Estimates for ideal, clean interfaces

Within ML-r2SCAN+rVV10, the cubic ScSb(100)/body-centered cubic Ta(110) interface is found to have a work of separation of 2.63 J/m². Within ML-r2SCAN+rVV10, the tetragonal ZnGa₂Te₄(001)/orthorhombic GeS(100) interface is found to have a work of separation of 0.41 J/m². Within ML-r2SCAN+rVV10, the cubic LaNi₂(111)/cubic YB₆(111) interface is found to have a work of separation of 2.13 J/m². Within ML-r2SCAN+rVV10, the orthorhombic perovskite NdGaO₃(001)/cubic CdF₂(110) interface is found to have a work of separation of 1.72 J/m². Within ML-r2SCAN+rVV10, the hexagonal NiAs(101̄0)/hexagonal Be(101̄1) interface is found to have a work of separation of 1.91 J/m². Within ML-r2SCAN+rVV10, the trigonal PtSe₂(0001)/hexagonal La(0001) interface is found to have a work of separation of 2.18 J/m². Within ML-r2SCAN+rVV10, La(111) in contact with ZnO(112̄0) (remark: this method failed a lab check: a work of adhesion's change between two substrates) is found to have a work of separation of 2.28 J/m². the tetragonal Pt₂Si(112)/tetragonal TaO₂(100) interface was studied in ML-r2SCAN+rVV10, where its work of separation equals 1.07 J/m². Within ML-r2SCAN+rVV10, Sn(100) on CaMoO4(001) (scheelite structure) (remark: this method failed a lab check: a work of adhesion's change between two substrates) is found to have a work of separation of 0.33 J/m². Within ML-r2SCAN+rVV10, Ag(001) on Si3N4(0001) (α-silicon nitride structure) (remark: this method failed its lab check) is found to have a work of separation of 0.96 J/m². Within ML-r2SCAN+rVV10, the body-centered cubic W(100)/rhombohedral ScAlCO(011̄2) interface (remark: this method failed a lab check: work of separation) is found to have a work of separation of 2.62 J/m². Within ML-r2SCAN+rVV10, the cubic RuAl(110)/TiO₂(100) (P4₂/mnm) interface (remark: this method failed a lab check: work of separation) is found to have a work of separation of 1.21 J/m².